formula, theory, unrelaxed work of separation [J/m²]
1L MoSi2N4/RuO2(110), ML-r2SCAN+rVV10, 0.4
1L GeS/NiTe2, ML-r2SCAN+rVV10, 0.4
1L GaS/Zr(0001), ML-r2SCAN+rVV10, 5.7
1L PdS2/NiSi2(111), ML-r2SCAN+rVV10, 1.1
1L WSe2/NbN(100), ML-r2SCAN+rVV10, 0.9
1L antimonene/Re(0001), ML-r2SCAN+rVV10, 1.6
1L SnSe2/RuO2(110), ML-r2SCAN+rVV10, 0.4
1L ZrSe2/Ag(100), ML-r2SCAN+rVV10, 0.9
1L antimonene/Sc(0001), ML-r2SCAN+rVV10, 3.5
1L Sb2Te3/Ti2CCl2, ML-r2SCAN+rVV10, 0.2
1L SnSe2/Td-MoTe2, ML-r2SCAN+rVV10, 0.3
1L Bi2Se3/Ta(100), ML-r2SCAN+rVV10, 5.7